InOsRu6Bi6(01-15) (space group R-3m) by ML-r2SCAN => work function 4.2 eV
simple hexagonal tin(10-10) by ML-r2SCAN => work function 4.2 eV
ZnAuTi6(110) (space group Fm-3m) by ML-r2SCAN => work function 3.6 eV
Pd3Ac(10-14) (space group R-3m) by ML-r2SCAN+rVV10 => work function 3.5 eV
Rh2SnRu (space group P63/mmc), (10-10) surface by ML-r2SCAN => work function 4.7 eV
Sn9Au6Li(10-13) (space group P3m1) by ML-r2SCAN => work function 4.3 eV
Zn5CuB2 (space group P3m1), (02-27) surface by ML-r2SCAN => work function 4.4 eV
ordered YSn0.5Si0.5(001) (space group P21/m) by ML-r2SCAN+rVV10 => work function 2.7 eV
Mn4Y5Ca8B35(121) (space group Pbam) by ML-r2SCAN => work function 3.5 eV
Pt9Bi12Ga3BeLa9(01-2) (space group P1) by ML-r2SCAN+rVV10 => work function 3.8 eV
BaPd2Ga2 (space group P4/nmm), (101) surface by ML-r2SCAN => work function 2.5 eV
ZrRu3Ge2 (space group P6/mmm), (21-31) surface by ML-r2SCAN => work function 4.6 eV